Machine-learning estimates for known or invented materials (not calculations)

ML-HSE predicts that BaTi2Nb2O6 [I4/mmm, #139] has an estimated band gap of 0.00 eV.
ML-r²SCAN predicts that the (211) surface of NbW [Fd-3m] has an adsorption energy of O by r2SCAN of -2.48 eV.